Surrogate-model predictions

| Formula | Space group | Case | Theory | Result |
|---|---|---|---|---|
| zinc-blende GaP | - | Nb-on-Ga substitution neighboring a Zn-on-Ga substitution | ML-predicted hybrid DFT (HSE06) | E_b for neutral pair from neutral constituents (> 0 is attractive) 1.52 eV |
| α-quartz SiO2 | P3221 | Cu on Si's site next to interstitial Fe | ML-hybrid DFT (HSE06) | E_b for E_F at midgap (> 0 is attractive) 3.89 eV |
| beta-N₄Si₃ | - | Sc-on-Si substitution neighboring interstitial C | ML-estimated hybrid DFT (HSE06) | E_b for E_F at midgap (> 0 is attractive) 0.62 eV |
| diamond cubic Si | Fd-3m | S on Si's site next to interstitial Ni | ML-hybrid DFT (HSE06) | E_b for S_Si•• + Niᵢ× ⇌ (S_Si–Niᵢ)•• (> 0 is attractive) 0.05 eV |
| antiferrodistortive O₃SrTi | - | B-on-Sr substitution neighboring a Mo-on-Ti substitution | ML-estimated hybrid DFT (HSE06) | E_b for E_F at the CBM (> 0 is attractive) 0.33 eV |
| rock-salt MgO | - | C-on-O substitution neighboring a Ti-on-Mg substitution | ML-hybrid DFT (HSE06) | E_b for C_O′′ + Ti_Mg• ⇌ (C_O–Ti_Mg)′ (> 0 is attractive) 2.22 eV |
| cubic diamond (C) | - | interstitial Cl neighboring interstitial H | ML-predicted hybrid DFT (HSE06) | E_b for neutral pair from neutral constituents (> 0 is attractive) 2.97 eV |
| tetragonal O₄SiZr | No. 141 | Ag-on-Zr substitution neighboring an O-site vacancy | ML-estimated hybrid DFT (HSE06) | E_b for Ag_Zr′′′ + V_O× ⇌ (Ag_Zr–V_O)′′′ (> 0 is attractive) 1.13 eV |
| rutile TiO2 | P42/mnm | Ag on Ti's site next to Si on O's site | surrogate hybrid DFT (HSE06) | E_b for neutral pair from neutral constituents (> 0 is attractive) 5.92 eV |
| monoclinic O₂Zr | No. 14 | La-on-Zr substitution neighboring a Se-on-O substitution | surrogate hybrid DFT (HSE06) | E_b for La_Zr′ + Se_O′ ⇌ (La_Zr–Se_O)′′ (> 0 is attractive) 0.31 eV |
| wurtzite AlN | P63mc | Ta on Al's site next to W on Al's site | ML-hybrid DFT (HSE06) | E_b for Ta_Al× + W_Al′′ ⇌ (Ta_Al–W_Al)′′ (> 0 is attractive) 1.46 eV |
| 2H-MoS₂ | No. 194 | Mg-on-Mo substitution neighboring interstitial O | surrogate hybrid DFT (HSE06) | E_b for neutral pair from neutral constituents (> 0 is attractive) 0.86 eV |